Compound; Symmetry; System; Theory; Remark; Result
CdS; F-43m; (331) surface plane; ML-r²SCAN; -; IP 6.0 eV
K4Co2SnGeS6; Ibam; -; ML-r²SCAN+rVV10; -; conduction-band effective mass 5 m0
C2/c MgGeO3(11-1) on R-3c TeO3(01-12); -; -; ML-r²SCAN+rVV10; this method failed a lab check; work of separation per unit area 2.0 J m⁻²
BaCo2Ni4Pt2S15; P41212; -; ML-HSE; -; predicted bandgap 0.9 eV
Hg3WO4; C2/c; (22-1) surface; ML-r²SCAN+U; -; surface energy per unit area 0.3 J m⁻²
AlSb; P4/mmm; -; ML-r²SCAN+rVV10; -; bulk modulus 52 GPa
Sn2Ge; I4/mcm; -; ML-r²SCAN; -; unscreened plasma frequency 5.7 eV
BaBeGe; P63/mmc; -; ML-GGA-PBEsol; -; predicted bandgap 0.0 eV
Te-doped Ru at 650 K; -; -; ML-r²SCAN; -; grain-boundary segregation free energy ΔG_seg -1.0 eV
LaPt3Zn2; P6/mmm; -; ML-r²SCAN; -; intrinsic resistivity at 300 K 19 μΩ-cm
Pr2CrNi2ICl; P63/mmc; (10-12) surface plane; ML-r²SCAN+rVV10; -; surface energy per unit area 0.9 J m⁻²
CsTi2W8Cr20N40; Pm; (010) surface plane; an ML model of the study of adsorption in HSE06 (starting from r²SCAN's structures); -; N adsorption energy (HSE06) 1.2 eV